Predictions of a model fitted to DFT for known or invented materials (not calculations):

When Nb4BO5 (space group No. 12) is calculated with ML-r²SCAN, the absorptance averaged over the solar spectrum in the opaque limit is 58.2 %.

When Ca5ScIn6 (space group No. 65) is calculated with ML-r²SCAN, the absorptance averaged over the solar spectrum in the opaque limit is 36.6 %.

When ErPt3Ga2 (space group No. 194) is calculated with ML-r²SCAN, the absorptance averaged over the solar spectrum in the opaque limit is 41.3 %.

We ran ML-r²SCAN on CaTiPt2Cu2Al2 (space group No. 115) and found that its absorptance averaged over the solar spectrum in the opaque limit is 43.8 %.

We ran ML-r²SCAN on LaY5S6 (space group C2/m) and found that its absorptance averaged over the solar spectrum in the opaque limit is 22.7 %.

When Zr4RuN2 (space group No. 63) is calculated with ML-r²SCAN, the absorptance averaged over the solar spectrum in the opaque limit is 44.7 %.

We ran ML-r²SCAN on Sc3MnGe3 (space group No. 225) and found that its absorptance averaged over the solar spectrum in the opaque limit is 50.3 %.

We ran ML-r²SCAN on Ba2Pd6BFe (space group R-3m) and found that its absorptance averaged over the solar spectrum in the opaque limit is 47.2 %.

When Ti4YSb5 (space group No. 71) is calculated with ML-r²SCAN+rVV10, the absorptance averaged over the solar spectrum in the opaque limit is 51.2 %.

When Y2ScAu3 (space group P4/mmm) is calculated with ML-r²SCAN, the absorptance averaged over the solar spectrum in the opaque limit is 38.0 %.

We ran ML-r²SCAN on Ca2Sc3Si (space group No. 166) and found that its absorptance averaged over the solar spectrum in the opaque limit is 44.7 %.

We ran ML-r²SCAN on ZrAc8Zn4 (space group No. 139) and found that its absorptance averaged over the solar spectrum in the opaque limit is 32.9 %.